Estimates from a network trained on simulations for materials that may not exist (not simulated directly).

(001) Tb2HgO4 surface (#12)
functional: ML-r²SCAN
remark: 4f levels left out
E_vac − E_VBM: 6.38 eV

bismuth vanadium tetraoxide (#14), vanadium self-interstitial
functional: ML-HSE
remark: further charges may be stable
(0/-1) CTL above the VBM: 3.10 eV

CaSnO3/NaNb0.75Sb0.25O3 heterojunction on a (001) AgNbO3 substrate
functional: an ML model of a dielectric-dependent hybrid + spin-orbit coupling
remark: this method failed a lab check
conduction band discontinuity ΔEc (positive if higher in NaNb0.75Sb0.25O3): -0.94 eV

PSeBr (P21/c)
functional: ML-HSE
high-frequency dielectric constant: 5.55

(001) Tl2HgAuCl6 surface (#12)
functional: ML-RPBE
OH adsorption energy (RPBE): 1.50 eV

Ba16Zr3Ti12ReO48 (#160)
functional: ML-r²SCAN
hole effective mass mh*: 9.3 m_e

amorphous silicon boron oxynitride (B/(Si+B) = 0.21, N/(N+O) = 0.05)
functional: ML-r2SCAN+rVV10
remark: a learned potential made the glass
formation energy E_f: -2.78 eV/atom

NaZn6Al4TaS15 (#160)
functional: ML-HSE
estimated electronic band gap: 1.03 eV

Ba3V4CuGe2P6O30 (#8)
functional: ML-r2SCAN+U
hole effective mass mh*: 12.6 m_e

amorphous Ga0.14Ge0.13Si0.24Te0.21Se0.28
functional: ML-HSE
remark: a learned potential made the glass
estimated electronic band gap ignoring tail states: 1.86 eV

IrRh3Al10 (#194), neutral iridium vacancy, Ir-rich
functional: ML-r²SCAN
defect formation energy: 3.71 eV

MgGa2O4 (P4122), Li on Mg's site, in the growth that favours it most
functional: ML-r2SCAN with HSE06 band edges
remark: further charges may be stable
formation energy (EF = Eg/2): 0.95 eV